# Properties predicted by machine learning for real and hypothetical materials (not calculations)

When amorphous SiO2/HfO2 with a mixed-oxide dipole layer (75% Ac, 25% Ba) is calculated with ML-r2SCAN meta-GGA (remark: a learned potential made the glass; this method failed a lab check; the HfO2 is largely crystalline), the change in threshold voltage is -0.83 V.
We ran ML-DFT (PBEsol) on PrPt3C2 (P6/mmm) and found that its modulus of rigidity is 71 GPa.
When LiTl5IrRuCl12 (P-3m1) is calculated with ML-r²SCAN+rVV10, the conduction-band effective mass is 9 m₀.
When Sc2TaCo6B4 (Pmma) is calculated with ML-r2SCAN meta-GGA, the E_form is -0.5 eV per atom.